# ML estimates for known or invented materials

CrMn on amorphous Al2O3 / ML-DFT (r2SCAN) (remark: a learned potential made the glass) / rigid work of separation 2.41 J/m2
crystalline W3MoC4 on amorphous Al2O3 with 2 O/nm² between them / ML-DFT (r2SCAN) (remark: a learned potential made the glass) / rigid work of separation 1.96 J/m2
crystalline Ta₃Ru/amorphous HfO₂ / ML-DFT (r2SCAN) (remark: a learned potential made the glass) / rigid work of separation 3.35 J/m2
largely disordered IrNi/amorphous HfO₂ / ML-DFT (r2SCAN) (remark: a learned potential made the glass) / rigid work of separation 1.84 J/m2